Compound	Method	Remark	Mass per unit volume [g/cm³]
a-P21.9In6.2Ga3.1O68.8	ML-r2SCAN+rVV10	a learned potential made the glass	3.3
a-Si22.5Ca17.5B4.9O25.3N29.7	ML-r2SCAN+rVV10	a learned potential made the glass	2.8
amorphous Zn82Mo18 oxide	ML-r2SCAN+rVV10	a learned potential made the glass	5.7
a-Hf20.5Ge10.1Sr4.2O65.3	ML-r2SCAN+rVV10	a learned potential made the glass	7.3
amorphous Hf88Ti12 oxide	ML-r2SCAN+rVV10	a learned potential made the glass	8.9
amorphous Sb26Se50S24	ML-r2SCAN+rVV10	a learned potential made the glass	4.5
a-Nb25.3Hf3.8O70.9	ML-r2SCAN+rVV10	a learned potential made the glass	4.7
a-Sr25.5Hf16.3O58.2	ML-r2SCAN+rVV10	a learned potential made the glass	6.2
a-Si36.8Mg2.4O30.4N30.4	ML-r2SCAN+rVV10	a learned potential made the glass	2.7
amorphous Sb25Si10As17Se48	ML-r2SCAN+rVV10	a learned potential made the glass	4.6
a-Zn21.2In12.3Si8.9O57.5	ML-r2SCAN+rVV10	a learned potential made the glass	5.3
a-Sr17.4Si15.4Al7.7O59.6	ML-r2SCAN+rVV10	a learned potential made the glass	3.5